# A fitted model's guesses for possibly hypothetical materials (not first-principles results)

Cs<sub>2</sub>S<sub>2</sub>TeTi (Cmcm, orthorhombic) | ML-DFT (r2SCAN) | E<sub>g</sub> (r2SCAN, no SOC): 1.19 eV
AgGaTe2 (P-4m2) | ML-DFT (r2SCAN) | E<sub>g</sub> (r2SCAN, no SOC): 0.12 eV
Si<sub>5</sub>H<sub>11</sub>C<sub>8</sub>N<sub>3</sub>O<sub>4</sub> (I-4, tetragonal) | ML-DFT (r2SCAN) | E<sub>g</sub> (r2SCAN, no SOC): 4.44 eV
P22H18Cu4Br4N4S2 (P-1) | ML-DFT (r2SCAN) | E<sub>g</sub> (r2SCAN, no SOC): 2.12 eV
K<sub>2</sub>O<sub>8</sub>RaSe<sub>2</sub> (R-3m, rhombohedral) | ML-DFT (r2SCAN) | E<sub>g</sub> (r2SCAN, no SOC): 4.84 eV
C<sub>6</sub>I<sub>4</sub>O<sub>4</sub> (P-1, triclinic) | ML-DFT (r2SCAN) | E<sub>g</sub> (r2SCAN, no SOC): 2.18 eV
AlGaO<sub>6</sub>Zn<sub>3</sub> (Pnc2, orthorhombic) | ML-DFT (r2SCAN) | E<sub>g</sub> (r2SCAN, no SOC): 2.26 eV
Rb2NaAs (P63/mmc) | ML-DFT (r2SCAN) | E<sub>g</sub> (r2SCAN, no SOC): 0.48 eV
B<sub>16</sub>ClH<sub>12</sub>N (P2<sub>1</sub>, monoclinic) | ML-DFT (r2SCAN) | E<sub>g</sub> (r2SCAN, no SOC): 3.62 eV
O<sub>21</sub>Sr<sub>5</sub>Y<sub>8</sub>Zn<sub>4</sub> (I4/m, tetragonal) | ML-DFT (r2SCAN) | E<sub>g</sub> (r2SCAN, no SOC): 3.78 eV
Ga<sub>3</sub>GdO<sub>6</sub> (R-3, rhombohedral) | ML-DFT (r2SCAN) | E<sub>g</sub> (r2SCAN, no SOC): 3.63 eV
C<sub>18</sub>H<sub>17</sub>ClN<sub>2</sub>O<sub>2</sub> (P2<sub>1</sub>, monoclinic) | ML-DFT (r2SCAN) | E<sub>g</sub> (r2SCAN, no SOC): 3.17 eV
H<sub>5</sub>MgNa<sub>3</sub> (I4/mcm, tetragonal) | ML-DFT (r2SCAN) | E<sub>g</sub> (r2SCAN, no SOC): 4.05 eV
Cd<sub>3</sub>F<sub>8</sub>K<sub>2</sub> (C2/m, monoclinic) | ML-DFT (r2SCAN) | E<sub>g</sub> (r2SCAN, no SOC): 4.41 eV
ZnH<sub>26</sub>C<sub>15</sub>N<sub>26</sub>O<sub>10</sub> (R3m, rhombohedral) | ML-DFT (r2SCAN) | E<sub>g</sub> (r2SCAN, no SOC): 4.28 eV
Cs2RbK6P3 (P-3m1) | ML-DFT (r2SCAN) | E<sub>g</sub> (r2SCAN, no SOC): 0.87 eV
RaGeF6 (R-3m) | ML-DFT (r2SCAN) | E<sub>g</sub> (r2SCAN, no SOC): 6.95 eV
LaWO4Br (C2/m) | ML-DFT (r2SCAN) | E<sub>g</sub> (r2SCAN, no SOC): 2.94 eV
As<sub>12</sub>BaO<sub>34</sub>Sr<sub>3</sub> (R3m, rhombohedral) | ML-DFT (r2SCAN) | E<sub>g</sub> (r2SCAN, no SOC): 2.85 eV
BrF<sub>3</sub>Sn<sub>2</sub> (Pca2<sub>1</sub>, orthorhombic) | ML-DFT (r2SCAN) | E<sub>g</sub> (r2SCAN, no SOC): 3.41 eV
AcO<sub>8</sub>S<sub>2</sub>Tl (C2/m, monoclinic) | ML-DFT (r2SCAN) | E<sub>g</sub> (r2SCAN, no SOC): 5.53 eV
At<sub>6</sub>Be<sub>2</sub>Mg<sub>4</sub>Se<sub>3</sub> (R-3m, rhombohedral) | ML-DFT (r2SCAN) | E<sub>g</sub> (r2SCAN, no SOC): 2.35 eV
BaCa<sub>2</sub>Te<sub>3</sub> (P-3m1, trigonal) | ML-DFT (r2SCAN) | E<sub>g</sub> (r2SCAN, no SOC): 1.73 eV
Na3Y3ZrO8 (R-3m) | ML-DFT (r2SCAN) | E<sub>g</sub> (r2SCAN, no SOC): 4.64 eV
Cl<sub>2</sub>Sn (Pm, monoclinic) | ML-DFT (r2SCAN) | E<sub>g</sub> (r2SCAN, no SOC): 3.13 eV
CdC<sub>5</sub>ONH<sub>5</sub>Cl<sub>2</sub> (C2/c, monoclinic) | ML-DFT (r2SCAN) | E<sub>g</sub> (r2SCAN, no SOC): 3.58 eV
Ta2Hg7CS7O7 (P3221) | ML-DFT (r2SCAN) | E<sub>g</sub> (r2SCAN, no SOC): 1.77 eV
Al<sub>3</sub>O<sub>20</sub>P<sub>6</sub>Rb (C222<sub>1</sub>, orthorhombic) | ML-DFT (r2SCAN) | E<sub>g</sub> (r2SCAN, no SOC): 6.30 eV
C<sub>19</sub>H<sub>14</sub>F<sub>3</sub>N<sub>3</sub> (P-1, triclinic) | ML-DFT (r2SCAN) | E<sub>g</sub> (r2SCAN, no SOC): 2.64 eV
CaCuScSeS2 (Cmcm) | ML-DFT (r2SCAN) | E<sub>g</sub> (r2SCAN, no SOC): 0.99 eV
AlCa<sub>4</sub>O<sub>8</sub>Ta (Cmmm, orthorhombic) | ML-DFT (r2SCAN) | E<sub>g</sub> (r2SCAN, no SOC): 4.13 eV